Surrogate-model predictions

Task: estimate the ML-estimated r²SCAN+rVV10 result for orthorhombic La3TaO7(001) grown on cubic CdTe(110).
Answer: work of separation 0.54 J/m2

Q: What does ML-estimated r²SCAN+rVV10 give for cubic Au(111) grown on tetragonal TlInSe2(100) (remark: this method failed a lab check: work of separation)?
A: The work of separation is 0.76 J/m2.

Task: estimate the ML-estimated r²SCAN+rVV10 result for Pt(001) on Ru-ended RuSi(111) (caesium chloride structure) (remark: this method has passed no lab check, and failed one on pairs that react).
Answer: work of separation 4 J/m2

Q: What does ML-estimated r²SCAN+rVV10 give for tetragonal Pd4Se(100) grown on tetragonal SnF4(001) (remark: this method failed a lab check: work of separation)?
A: The work of separation is 0.52 J/m2.

Q: What does ML-estimated r²SCAN+rVV10 give for orthorhombic YSi(010) grown on hexagonal NbAu2(11-20)?
A: The work of separation is 2.62 J/m2.

Task: estimate the ML-estimated r²SCAN+rVV10 result for the Sn-ended 211 MAX-structured Ti2SnC(0001)–Re(0001) interface (remark: this method has passed no lab check, and failed one on pairs that react).
Answer: work of separation 3.36 J/m2

Q: What does ML-estimated r²SCAN+rVV10 give for cubic K2Te(110) grown on orthorhombic CsPbBr3(010)?
A: The work of separation is 0.57 J/m2.

Q: What does ML-estimated r²SCAN+rVV10 give for C2/c Nb2O5(100) on Fm-3m CaF2(110)?
A: The work of separation is 0.82 J/m2.

Task: estimate the ML-estimated r²SCAN+rVV10 result for Fm-3m Au(110) on Cmc21 K2S3(100) (remark: this method failed a lab check: work of separation).
Answer: work of separation 0.87 J/m2

Q: What does ML-estimated r²SCAN+rVV10 give for hexagonal Tm(10-11) grown on hexagonal Re(10-10)?
A: The work of separation is 3.93 J/m2.

Task: estimate the ML-estimated r²SCAN+rVV10 result for orthorhombic ZrSi2(021) grown on hexagonal Sr(0001).
Answer: work of separation 1.94 J/m2

Task: estimate the ML-estimated r²SCAN+rVV10 result for rhombohedral KYS2(0001) grown on orthorhombic YF3(101).
Answer: work of separation 0.34 J/m2

Task: estimate the ML-estimated r²SCAN+rVV10 result for cubic V3Sb(100) grown on cubic LiTl(100).
Answer: work of separation 2.2 J/m2

Task: estimate the ML-estimated r²SCAN+rVV10 result for cubic Pb(100) grown on orthorhombic Pd7Se4(010).
Answer: work of separation 1.82 J/m2

Task: estimate the ML-estimated r²SCAN+rVV10 result for W(110) (Im-3m) grown on cubic V3Si(110).
Answer: work of separation 5.52 J/m2

Task: estimate the ML-estimated r²SCAN+rVV10 result for monoclinic Ta6S(001) grown on trigonal MgBr2(0001) (remark: this method failed a lab check: work of separation).
Answer: work of separation 0.41 J/m2

Task: estimate the ML-estimated r²SCAN+rVV10 result for Fd-3m ZrW2(110) on Fm-3m BaS(100) (remark: this method failed a lab check: work of separation).
Answer: work of separation 1.68 J/m2

Task: estimate the ML-estimated r²SCAN+rVV10 result for cubic PdAs2(111) grown on cubic BaF2(111) (remark: this method failed a lab check: work of separation).
Answer: work of separation 0.64 J/m2

Q: What does ML-estimated r²SCAN+rVV10 give for cubic LaSe(100) grown on cubic Ag(100)?
A: The work of separation is 1.23 J/m2.

Q: What does ML-estimated r²SCAN+rVV10 give for cubic LiAlGe(110) grown on orthorhombic ZnCl2(010)?
A: The work of separation is 0.98 J/m2.

Task: estimate the ML-estimated r²SCAN+rVV10 result for monoclinic Ga2O3(100) grown on orthorhombic SrH2(001).
Answer: work of separation 0.94 J/m2

Q: What does ML-estimated r²SCAN+rVV10 give for hexagonal Dy(0001) grown on orthorhombic CaSO4(100) (remark: this method failed a lab check: work of separation)?
A: The work of separation is 1.17 J/m2.

Q: What does ML-estimated r²SCAN+rVV10 give for the TiSi2(111) (C49 type)–Ni(111) interface (remark: this method has passed no lab check, and failed one on pairs that react)?
A: The work of separation is 4.05 J/m2.

Task: estimate the ML-estimated r²SCAN+rVV10 result for Pm-3m BaMoO3(110) on Fd-3m Si(110) (remark: this method failed a lab check: work of separation).
Answer: work of separation 2.01 J/m2